Q: What does ML-HSE06 give for interstitial F in LiSbF6 (space group R-3) (remark: further charges may be stable)?
A: The (0/-) CTL below the CBM is 4.31 eV.